Calculated results with some random noise added

At the approximate HSE06 level, Zr_Al-Hf_Al in α-alumina (space group No. 167) shows a binding energy E_b (energy cost of separating the pair) for Hf_Al⁺¹ + Zr_Al⁺¹ ⇌ (Hf_Al–Zr_Al)⁺² of -0.41 eV. According to approximate HSE06, Mg_Si-Hf_Si in beta-silicon nitride has a binding energy E_b (energy cost of separating the pair) for Hf_Si⁰ + Mg_Si⁻¹ ⇌ (Hf_Si–Mg_Si)⁻¹ of 0.14 eV. According to approximate HSE06, As on Si's site next to Mg on Si's site in 4H-SiC (space group P63mc) has a binding energy E_b (energy cost of separating the pair) for Fermi level at the conduction band minimum of 0.3 eV. At the approximate HSE06 level, Sn_In-Si_In in zincblende indium phosphide (space group No. 216) shows a binding energy E_b (energy cost of separating the pair) for neutral pair from neutral constituents of -0.26 eV. According to approximate HSE06, Si_Al-S_N in wurtzite aluminum nitride (space group No. 186) has a binding energy E_b (energy cost of separating the pair) for S_N⁰ + Si_Al⁺¹ ⇌ (S_N–Si_Al)⁺¹ of 0.04 eV. At the approximate HSE06 level, Sn_In-Hf_In in bixbyite indium oxide shows a binding energy E_b (energy cost of separating the pair) for neutral pair from neutral constituents of 0.1 eV. According to approximate HSE06, Oᵢ-As_Si in diamond cubic silicon has a binding energy E_b (energy cost of separating the pair) for Fermi level in the middle of the gap of -0.09 eV. According to approximate HSE06, Sn_Hf-Ba_Hf in monoclinic hafnium oxide (space group No. 14) has a binding energy E_b (energy cost of separating the pair) for Ba_Hf⁻² + Sn_Hf⁰ ⇌ (Ba_Hf–Sn_Hf)⁻² of 0.61 eV.